bilayer Co(SH)2 | ML-r2SCAN+rVV10 (remark: this method failed a lab check) | separation energy per unit area: 0.487 J/m2
ThO<sub>2</sub> (2L) | ML-r2SCAN+rVV10 (remark: this method failed a lab check) | separation energy per unit area: 0.444 J/m2
bilayer PtCoTe4 | ML-r2SCAN+rVV10 (remark: this method failed a lab check) | separation energy per unit area: 0.728 J/m2
FePS<sub>4</sub> (2L) | ML-r2SCAN+rVV10 (remark: this method failed a lab check) | separation energy per unit area: 0.234 J/m2
bilayer TaOsS4 | ML-r2SCAN+rVV10 (remark: this method failed a lab check) | separation energy per unit area: 0.362 J/m2
IrFeS<sub>4</sub> (2L) | ML-r2SCAN+rVV10 (remark: this method failed a lab check) | separation energy per unit area: 0.597 J/m2
V<sub>2</sub>S<sub>2</sub>O<sub>7</sub>F<sub>2</sub> (2L) | ML-r2SCAN+rVV10 (remark: this method failed a lab check) | separation energy per unit area: 0.399 J/m2
bilayer CoBi2O3Br2 | ML-r2SCAN+rVV10 (remark: this method failed a lab check) | separation energy per unit area: 0.312 J/m2
TiTaS<sub>4</sub> (2L) | ML-r2SCAN+rVV10 (remark: this method failed a lab check) | separation energy per unit area: 0.339 J/m2
TlMnS (2L) | ML-r2SCAN+rVV10 (remark: this method failed a lab check) | separation energy per unit area: 0.378 J/m2
CrSBr (2L) | ML-r2SCAN+rVV10 (remark: this method failed a lab check) | separation energy per unit area: 0.239 J/m2
WO<sub>2</sub>F<sub>2</sub> (2L) | ML-r2SCAN+rVV10 (remark: this method failed a lab check) | separation energy per unit area: 0.350 J/m2
Nb<sub>2</sub>AgS<sub>4</sub> (2L) | ML-r2SCAN+rVV10 (remark: this method failed a lab check) | separation energy per unit area: 0.406 J/m2
In<sub>2</sub>S<sub>5</sub> (2L) | ML-r2SCAN+rVV10 (remark: this method failed a lab check) | separation energy per unit area: 0.380 J/m2
CaTiBr<sub>6</sub> (2L) | ML-r2SCAN+rVV10 (remark: this method failed a lab check) | separation energy per unit area: 0.209 J/m2
AuI (2L) | ML-r2SCAN+rVV10 (remark: this method failed a lab check) | separation energy per unit area: 0.262 J/m2
Ag<sub>2</sub>WS<sub>4</sub> (2L) | ML-r2SCAN+rVV10 (remark: this method failed a lab check) | separation energy per unit area: 0.232 J/m2
ZrSeS (2L) | ML-r2SCAN+rVV10 (remark: this method failed a lab check) | separation energy per unit area: 0.278 J/m2
bilayer MgB2Se6 | ML-r2SCAN+rVV10 (remark: this method failed a lab check) | separation energy per unit area: 0.264 J/m2
Ni<sub>2</sub>Fe<sub>2</sub>Se<sub>5</sub> (2L) | ML-r2SCAN+rVV10 (remark: this method failed a lab check) | separation energy per unit area: 0.413 J/m2
BiTe<sub>2</sub> (2L) | ML-r2SCAN+rVV10 (remark: this method failed a lab check) | separation energy per unit area: 0.355 J/m2
Mg<sub>2</sub>Tl<sub>2</sub>Te<sub>5</sub> (2L) | ML-r2SCAN+rVV10 (remark: this method failed a lab check) | separation energy per unit area: 0.292 J/m2
MoTi<sub>2</sub> (2L) | ML-r2SCAN+rVV10 (remark: this method failed a lab check) | separation energy per unit area: 0.390 J/m2
Sr<sub>2</sub>CoS<sub>2</sub>Cl<sub>2</sub> (2L) | ML-r2SCAN+rVV10 (remark: this method failed a lab check) | separation energy per unit area: 0.314 J/m2
double-layer MnC2N2S2 | ML-r2SCAN+rVV10 (remark: this method failed a lab check) | separation energy per unit area: 0.225 J/m2
In<sub>2</sub>Te<sub>2</sub>Se (2L) | ML-r2SCAN+rVV10 (remark: this method failed a lab check) | separation energy per unit area: 0.247 J/m2
InTe<sub>2</sub> (2L) | ML-r2SCAN+rVV10 (remark: this method failed a lab check) | separation energy per unit area: 0.337 J/m2
bilayer NbTe2I2 | ML-r2SCAN+rVV10 (remark: this method failed a lab check) | separation energy per unit area: 0.238 J/m2
Ag<sub>2</sub>MoS<sub>4</sub> (2L) | ML-r2SCAN+rVV10 (remark: this method failed a lab check) | separation energy per unit area: 0.244 J/m2
Zn(OH)<sub>2</sub> (2L) | ML-r2SCAN+rVV10 (remark: this method failed a lab check) | separation energy per unit area: 0.530 J/m2
Cr<sub>3</sub>S<sub>4</sub> (2L) | ML-r2SCAN+rVV10 (remark: this method failed a lab check) | separation energy per unit area: 0.366 J/m2
bilayer Cu2Br(OH)3 | ML-r2SCAN+rVV10 (remark: this method failed a lab check) | separation energy per unit area: 0.668 J/m2